Approximate values: calculated results with some random noise added.

In the approximate DFT-r2SCAN description of the H interstitial at the interface between Si$_{0.5}$Ge$_{0.5}$ and the Si(001) substrate (1.69·10¹⁴ at./cm²) (remark: the alloy is an ordered stand-in), the partition energy ΔE$_{part}$ (Si$_{0.5}$Ge$_{0.5}$ − Si) is about 0.17 eV.
For a system consisting of the Sr$_{Hf}$–C$_{O}$ complex in ordered Hf$_{0.5}$Zr$_{0.5}$O$_2$ (No. 7, ordered alloy structure) (remark: C_O–Sr_Hf(+4) may not be converged; the host may rearrange around C_O–Sr_Hf(+2)), the approximate DFT-HSE06 (4+/2+) level relative to the valence band maximum is 2.99 eV.
Note that the approximate DFT-r2SCAN energy change on moving from the main interface site to an interstitial site in the bulk of germanium for F as an interstitial at the interface of GaAs on Ge(110) (1.46×10¹⁴ per cm²) is about 0.30 eV.
With the approximate DFT-HSE06 functional, the metastable (2+/+) level's depth below the conduction band minimum for the Zr$_{Hf}$–S$_{O}$ complex in m-HfO$_2$ works out to 3.0 eV.
Based on approximate DFT-r2SCAN, the E$_{rel}$ (In site, In$_{0.5}$Ga$_{0.5}$P interior, main interface site = 0) for B_Al, B_Ga or B_In at the In$_{0.5}$Al$_{0.5}$P/In$_{0.5}$Ga$_{0.5}$P(001) interface (1.55·10¹⁴ at./cm²) is estimated at about 0.0 eV.
For the E$_b$ (p-type limit, E$_F$ = E$_v$, positive if bound) of the Si$_{Ge}$–B$_{Ge}$ complex in diamond-cubic Ge (No. 227), approximate DFT-HSE06 yields 0.5 eV.
In this work, the energy barrier for migration along [0 1 0] for migration of the Sn interstitial in YF$_3$ (No. 62, orthorhombic, q=0) at the approximate DFT-r2SCAN level is about 0.8 eV.
In approximate DFT-r2SCAN, the impurity energy difference (In$_{0.25}$Ga$_{0.75}$N bulk minus GaN bulk) associated with interfacial Zn occupying Ga or In lattice sites in the In$_{0.25}$Ga$_{0.75}$N/GaN(0001) heterostructure (2.85·10¹⁴ at./cm²) is about -0.17 eV.
The approximate DFT-r2SCAN data give the upper-bound estimate of the (0 1 0) in-plane migration energy barrier for migration of the Ag interstitial in ordered Hf$_{0.5}$Zr$_{0.5}$O$_2$ (No. 7, ordered ferroelectric, q=+2, unpaired electrons: 1) as about 1.2 eV.
When Si$_{0.5}$Ge$_{0.5}$ on (111) Si with N substitution for either Ge or Si at the interface (1.95·10¹⁴ at./cm²) (remark: another sort of site lies lower; the alloy is an ordered stand-in) is treated with approximate DFT-HSE06, the segregation energy E$_{seg}$ from the Si$_{0.5}$Ge$_{0.5}$ interior is -0.28 eV.
With the approximate r2SCAN with HSE06 band edges functional, the hole Schottky barrier for HfMo$_2$/AlSb(001) (remark: this method failed its lab check) works out to about 0.59 eV.
